Rough figures, taken from calculations and perturbed at random

Task: estimate the approximate HSE06 result for Cl on S's site next to a vacancy of Zn in zinc-blende ZnS (remark: the host may rearrange around Cl_S–v_Zn(+1)).
Answer: fixed-charge binding energy for Cl_S(+1) + v_Zn(0) → Cl_S–v_Zn(+1) 0.71 eV

Q: What does approximate HSE06 give for substitutional N on the O site immediately neighbouring the Zn-on-Ga substitution in InGaZnO4 (P2/m) (an ordered alloy)?
A: The binding energy (positive if they attract) (Fermi level at the conduction band's bottom) is -0.79 eV.

Task: estimate the approximate HSE06 result for Ti replacing a Hf atom beside a Sc atom occupying a Hf site in monoclinic HfO2.
Answer: charge-neutral pair binding energy 0.72 eV

Task: estimate the approximate HSE06 result for the N vacancy as a nearest neighbour of the Ge-on-Al substitution in wurtzite AlN (P63mc) (remark: Ge_Al–v_N(-4) may not be converged).
Answer: binding energy for Ge_Al(-1) + v_N(-2) + e⁻ → Ge_Al–v_N(-4) 3.46 eV

Q: What does approximate HSE06 give for the Al_Si substitutional defect in the first coordination shell of a vacancy left by a missing Si atom in 4H-SiC (remark: Al_Si–v_Si can rearrange into a lower defect; v_Si can rearrange into a lower defect)?
A: The complex binding energy, Al_Si(-1) + v_Si(-2) → Al_Si–v_Si(-3) is -0.66 eV.

Q: What does approximate HSE06 give for the Al-on-Hf substitution as a nearest neighbour of the Sr_Hf substitutional defect in HfZrO4 (Pc) (an ordered alloy) (remark: the host may rearrange around Al_Hf–Sr_Hf(-1))?
A: The energy lowering upon pairing, Al_Hf(-1) + Sr_Hf(0) → Al_Hf–Sr_Hf(-1) is 1.19 eV.

Q: What does approximate HSE06 give for Al on the Ga sublattice adjacent to Ca at a site normally held by Ga in β-Ga2O3?
A: The binding energy of the pair in charge state -1 is 0.51 eV.

Q: What does approximate HSE06 give for substitutional In on the Ga site and Si on the Ga sublattice on neighbouring sites in wurtzite GaN?
A: The binding energy (positive if they attract) (Fermi level at the conduction band's bottom) is 0.39 eV.

Task: estimate the approximate HSE06 result for Te on the P sublattice with the H interstitial as its nearest neighbour in zinc-blende GaP (F-43m).
Answer: binding energy (positive if they attract) (Fermi level at the conduction band's bottom) 1 eV

Task: estimate the approximate HSE06 result for substitutional Al on the Si site with Ge on the Si sublattice as its nearest neighbour in β-Si3N4.
Answer: charge-conserving binding energy for Al_Si(0) + Ge_Si(0) → Al_Si–Ge_Si(0) 0.2 eV

Q: What does approximate HSE06 give for a nearest-neighbor pair of a V_Sc vacancy and a missing O atom in cubic Sc2O3 (Ia-3)?
A: The energy gain upon v_O(+2) + v_Sc(-3) → v_O–v_Sc(-1) is 2.38 eV.

Task: estimate the approximate HSE06 result for substitutional La on the Sr sublattice next to an extra, interstitial H atom in tetragonal SrTiO3 (I4/mcm) (remark: sensitive to the host's soft mode; the perfect host can distort, which the reference lacks).
Answer: neutral complex dissociation energy -0.15 eV